Calculated results with some random noise added

θ-Al2O3 (C2/m), nearest-neighbour configuration of substitutional Hf on the Al site and a single H interstitial | approximate HSE06 | binding energy associated with Hf_Al(0) + H_i(-1) → Hf_Al–H_i(-1) 0.56 eV